crystal & symmetry & case & method & remark & result \\
\hline
calcium sulfate & P213 & hydrogen in an interstitial position, defect formation energy minimized over growth conditions & ML-r2SCAN with HSE06 band edges & further charges may be stable & energy of defect formation with the Fermi level at the gap centre 1.82 eV \\
La12Y3Sc & P4/mmm & - & ML-r²SCAN & - & Drude plasma energy ħΩ_p 2.76 eV \\
CuZn(110) on ZrO2(210) (polar orthorhombic hafnia structure) & - & - & ML-r2SCAN+rVV10 & this method failed a lab check & W_sep 1.03 J/m² \\
Hf3TiO8 & I-42m & Ti_Hf–Hf_Ti double antisite, charge: 0 & ML-r²SCAN & - & energy required to interchange two atoms on nearby lattice sites 0.39 eV \\